Machine-learning estimates, not calculations

Ni(001) on B-ended ReB2(0001) (rhenium diboride structure)
functional: ML-estimated r²SCAN+rVV10
remark: this method has passed no lab check, and failed one on pairs that react
ideal work of separation (W_sep): 4.51 J m-2

Mo3B2(100) on top of LiRhO2(10-14)
functional: ML-estimated r²SCAN+rVV10
remark: this method failed a lab check: work of separation
separation work: 4.03 J m-2